ML estimates for real and hypothetical materials

Crystal & Symmetry & Case & Functional & Remark & Result \\
\hline
GdIn$_3$S$_6$(001) slab & P2$_1$/m, #11 & - & ML-r2SCAN+rVV10 & - & specific surface energy 0.59 J m⁻² \\
Mg$_2$SnO$_4$ & Cmmm, #65 & Mg on the Sn site, under the most favorable growth conditions for the defect & ML-r2SCAN with HSE06 band edges & further charges may be stable & formation energy (E$_F$ = E$_g$/2) 2.01 eV \\
Na$_3$ErI$_6$ & C2, #5 & - & ML-r2SCAN+rVV10 & without LO-TO splitting & highest optical phonon frequency at Γ 169 cm^-1 \\
AlAsTe & P213 & - & ML-r2SCAN & - & valence-band hole effective mass 0.35 m₀ \\
NiPt$_2$Si$_6$(0001) slab & P-3m1, #164 & - & ML-r2SCAN & - & specific surface energy 0.99 J m⁻² \\
NiSiN$_2$ & I-42d, #122 & Si monovacancy & ML-HSE06 & further charges may be stable & E(+1/0) - E$_{VBM}$ 1.05 eV \\
full-Heusler Co$_2$FeSi(110) contact to half-Heusler YNiSb(110) & - & - & ML-r2SCAN+rVV10 with HSE06 band edges & this method failed a lab check & n-type Schottky barrier height 0.06 eV \\
Ag$_2$As$_4$O$_{11}$ & C2/m, #12 & substitutional W on the As site & ML-r2SCAN with HSE06 band edges & further charges may be stable & E(+1/0) - E$_{VBM}$ 1.98 eV \\
As$_2$OF$_8$ & C2/c, #15 & Al interstitial & an ML model of the study of a defect (r2SCAN+rVV10, against HSE06's band edges) & further charges may be stable & defect formation energy at mid-gap under the most favorable growth conditions 2.88 eV \\
Y$_2$CuHfO$_6$(001) slab & Amm2, #38 & - & ML-r2SCAN & - & specific surface energy 1.18 J m⁻² \\
Ta$_2$Ir$_4$AuSn(01-15) slab & R-3m, #166 & - & ML-r2SCAN & - & workfunction 4.62 eV \\
GaAs/Zn$_{0.8125}$Cd$_{0.1875}$Se heterostructure, strained to Al$_{0.3125}$Ga$_{0.6875}$As (001) & - & - & ML-HSE06 with spin–orbit coupling & this method failed a lab check & valence band offset E$_v$(GaAs) − E$_v$(Zn$_{0.8125}$Cd$_{0.1875}$Se) 0.83 eV \\